These calculated values have been blurred a little, so none is exact

* SiGe, ordered as zinc blende (the real alloy is random), Al_i, q = +1: approximate HSE06 (remark: At the highest saddle the closed shell isn't the lowest electronic state; If the spin changes on the way, to 2 unpaired electrons, the barrier in r2SCAN could be as low as 1.22 eV) diffusion barrier (in all three dimensions) 1.87 eV
* wurtzite GaN, Al-on-Ga substitution directly beside one P atom in place of a host N atom: approximate HSE06 ε(+1/0) − E_V 0.14 eV